# Neural-network predictions for materials that may not exist (not first-principles results)

Calculations on MnPSi2 in P21/m with ML-DFT (r2SCAN) yield a resistivity ρ at 300 K of 49 micro-ohm cm.

With ML-r²SCAN+rVV10, we obtain for Ti27.9Y12.5O29.8N29.8 glass (remark: a learned potential made the glass) an energy of formation of -2.57 eV atom⁻¹.

Calculations on Na4MgSO6 in C2/m with ML-hybrid DFT (HSE06) yield an estimated E_g of 5.29 eV.

With ML-DFT (r2SCAN), we obtain for IrPtFe4 in P21/m a formation energy per atom of -0.17 eV atom⁻¹.

With ML-DFT (LDA), we obtain for MoAg in Pnma an estimated E_g of 0.00 eV.

With ML-r²SCAN+U, we obtain for VLiI3 in C2/m a CBM effective mass of 5.4 m_e.

With ML-HSE06, on the structure from r²SCAN, we obtain for Cr2ZrO8 in Pmn21 a clamped-ion dielectric permittivity ε(∞) of 3.52.

Calculations on indium-tellurium glass (31 at.% In and 69 at.% Te) with ML-DFT (r2SCAN) (remark: a learned potential made the glass) yield an ε(0) of 24.9.

Calculations on Sn on In's site in Li4InGaTe4S2 in P4/nmm (in the growth that favours it most) with ML-r²SCAN+rVV10 with HSE06 band edges (remark: further charges may be stable) yield a formation energy (E_F = E_g/2) of 0.48 eV.

With ML-DFT (r2SCAN), we obtain for CaHf4Zn in R3m an incompressibility of 74 GPa.

Calculations on Ca-terminated CaZrO3(010) (orthorhombic perovskite structure) covered by Au(001) with ML-r²SCAN+rVV10 (remark: this method failed a lab check) yield a work of separation W_sep of 0.93 J m⁻².

Calculations on the (100) surface of MgCaGe in Pnma (from the bulk band edges) with ML-hybrid DFT (HSE06) yield an ionisation energy of 1.99 eV.

Calculations on InAl2P3 in Imm2 with ML-hybrid DFT (HSE06) yield an estimated E_g of 2.27 eV.

Calculations on cobalt-iridium-boron glass (55 at.% Co, 29 at.% Ir and 16 at.% B) with ML-DFT (r2SCAN) (remark: a learned potential made the glass; the modulus is about 15% above a fully relaxed glass's) yield a modulus of elasticity of 164 GPa.

With ML-r²SCAN+rVV10, we obtain for bilayer La2GeI2 (space group 166) (remark: this method failed a lab check) an ideal work of separation of 0.197 J m⁻².

With ML-r²SCAN+rVV10, we obtain for BiSb4Te2 in C2/m a formation energy per atom of -0.02 eV atom⁻¹.

With ML-DFT (r2SCAN), we obtain for NaBaP3O6N3H3 in C2/c an ε_s of 7.0.

With ML-DFT-PBEsol, we obtain for CoNiCu3 in R3m an incompressibility of 196 GPa.

With ML-DFT (r2SCAN), we obtain for the (110) surface of Au5Pd6V in Cmmm an E_surf of 1.43 J m⁻².

Calculations on the junction between In0.5Al0.5As0.3125P0.6875 and Hg0.3125Zn0.6875S grown on GaAs(001) with ML-HSE06 + spin-orbit coupling (remark: this method failed a lab check) yield a ΔE_v (first layer relative to the second layer) of 0.61 eV.

Calculations on the 1L GeS/Cd(10-10) interface with ML-r²SCAN+rVV10 with HSE06 band edges (remark: this method failed a lab check) yield a Schottky barrier Φ_n of 0.84 eV.

Calculations on IrGa4La4Ca14 in Pc with ML-DFT (r2SCAN) yield a formation energy per atom of -0.28 eV atom⁻¹.

With an ML model of a calculation of effective masses (r²SCAN on HSE06's structure, without spin-orbit coupling), we obtain for Ti7V4SnO26 in P3m1 a mean hole effective mass m_h* of 4.7 m_e.

With ML-r²SCAN+rVV10 with HSE06 band edges, we obtain for a F vacancy (V_{F}) in GeTaF7 in P21 (remark: further charges may be stable) a (+1/0) thermodynamic transition level above the valence band edge of 4.00 eV.

With ML-DFT (r2SCAN), we obtain for Sc2In4Au5 in C2/m a formation energy per atom of -0.49 eV atom⁻¹.

Calculations on the (110) surface of Ag7SnPd10 in Fm-3m with an ML model of the study of adsorption in HSE06 (starting from r²SCAN's structures) yield a hybrid-DFT (HSE06) adsorption energy for *H of -0.60 eV.

With ML-r²SCAN+rVV10 with HSE06 band edges, we obtain for cubic BeTe(110)/hexagonal WSe2(0001), fit 2 a ΔE_v (film relative to the substrate) of -0.46 eV.

Calculations on a dilute Y solute in Pt in Fm-3m with ML-DFT (r2SCAN) yield a ΔH_sol (elemental solute reference) of -3.85 eV.

With ML-r²SCAN+U, we obtain for Ru2Hf3Se10 in P42/mnm an estimated E_g of 0.27 eV.

With ML-r²SCAN+rVV10, we obtain for Ca3Se2S in P-3m1 a G of 39.6 GPa.

With ML-r²SCAN+U, we obtain for Mo2ZnO7 in Pa-3 a hole mass of 9.3 m_e.

With ML-DFT (r2SCAN), we obtain for RaGa2O4 in P1 an estimated E_g of 3.43 eV.